Approximate values from a learned model for known or invented materials (not simulated directly).

LaCrGa5 (space group P4/mmm, no. 123), (112) face | an ML model of the study of adsorption in HSE06+D4 (starting from r2SCAN's structures) | ΔE_H* (HSE06+D4): -0.39 eV
glassy Bi0.5B0.5 (2.791 g/cm3) | ML-r2SCAN+rVV10 (remark: a learned potential made the glass) | Young's modulus E: 110 GPa